{"formula": "NaYbThZrN4", "sg": "P-1", "xc": "ML-r2SCAN shifted to the HSE06 gap", "coefficient of direct absorption for 589 nm light [per μm]": 2.0}
{"formula": "Ca2B2Pb3O8F2", "sg": "C2/m", "xc": "ML-r2SCAN+rVV10 shifted to the HSE06 gap", "coefficient of direct absorption for 589 nm light [per μm]": 0.0}